Provenance: each value below was estimated by a machine-learned model emulating the named method, and none was calculated or measured. Some random noise has been added.

Entry for a complex of an extra Sc atom between lattice sites and a substitutional Pt atom at nearest-neighbour separation in silicon (remark: all defects neutral): ML-estimated HSE06 defect-defect binding energy = 1.9 eV.
For the pair binding strength (energy by which the neutral pair lies below its separate neutral constituents) for the nearest-neighbour pair of a single Ru atom replacing Si and the Sc interstitial in SiGe, ordered as zinc blende (the real alloy is random), the ML-estimated HSE06 value is 1.9 eV.
According to ML-estimated r2SCAN+rVV10, the relaxed work of adhesion for the W(110)/Hf-ended aluminium diboride-type HfB2(0001) interface with 7.1e14 O atoms per square centimetre (remark: this method has passed no lab check, and failed one on pairs that react) equals 2.5 J/m².
The predicted pairwise binding energy for hafnon, HfSiO4 containing a single P atom replacing O and an interstitial F atom as nearest neighbours (remark: all defects neutral), using ML-estimated HSE06, is 2.5 eV.
ML-estimated HSE06 | the nearest-neighbour configuration of interstitial Nb and interstitial B in Si | binding energy (neutral pair relative to its separate neutral parts, positive if bound) | 1.5 eV
The relaxed adhesion energy (work per area to split the interface, minimized over which surface keeps the impurity) obtained with ML-estimated r2SCAN for the Sn(100)/MoSi-ended A15-type Mo3Si(001) boundary decorated with N at a coverage of 1/3 ML (remark: not checked against measurements) is about 1.2 J/m2.
Estimated binding energy (separated minus paired, all defects neutral) for the Ca vacancy immediately neighbouring one Ba atom in place of a host Ca atom in fluorite CaF2 (ML-estimated HSE06): about 0.1 eV.
If you need the neutral-state binding energy for O on the S sublattice adjacent to one Y atom in place of a host Mo atom in MoS2 (P63/mmc), ML-estimated HSE06 gives 0.7 eV.
Note on one Cr atom in an interstitial position attached to the Te4V cluster in germanium: interstitial binding energy (relative to the existing neutral cluster and a distant neutral interstitial, positive if bound) with ML-estimated HSE06 is 0.89 eV.
Here the relaxed work of adhesion for the TiAl(101)/olivine-type BeAl2O4(101) junction incorporating 7.9 atoms/nm² of C (remark: this method failed a lab check: a work of adhesion's change between two substrates) is given by ML-estimated r2SCAN+rVV10 as 1.3 J/m2.
For the Sb(0001)/WO2(111) (tugarinovite structure) stack with 10.9 O atoms per square nanometre between the layers (remark: not checked against measurements), ML-estimated r2SCAN gives the impurity-modified work of separation as about 0.0 J/m².
With exchange and correlation described by ML-estimated r2SCAN, the relaxed separation work (lower of the values for leaving the impurity on the film or on the substrate) for a layer of In(101) on a substrate of Al-ended Ti2AlN(0001) (211 MAX structure) with an amount of S equivalent to 1/4 ML sandwiched between them (remark: not checked against measurements) is 0.5 J/m².
Using ML-estimated r2SCAN, we find that the work of separation (relaxed, with the impurity staying on whichever surface gives the lower energy) for W(110) on B-type pentoxide-type Nb2O5(111) with 7.9 atoms of N per square nanometre between them (remark: not checked against measurements) is 0.7 J/m2.
